Machine-learning estimates, not calculations

ML-estimated r²SCAN+rVV10 gives trigonal tantalum hemicarbide (01-11) on hexagonal thulium(10-10) an ideal work of separation of 3.15 J/m^2.

ML-estimated r²SCAN+rVV10 predicts that Tl(0001) on Al2O3(01−12) (corundum structure) (remark: this method failed a lab check: a work of adhesion's change between two substrates) has an ideal work of separation of 0.5 J/m^2.

ML-estimated r²SCAN+rVV10 predicts that cubic vanadium(111) on cubic magnesium stannide (111) (remark: this method failed a lab check: work of separation) has an ideal work of separation of 2.18 J/m^2.

ML-estimated r²SCAN+rVV10 gives Im-3m Mo(100) on R-3m AgInO2(01-12) (remark: this method failed a lab check: work of separation) an ideal work of separation of 2.68 J/m^2.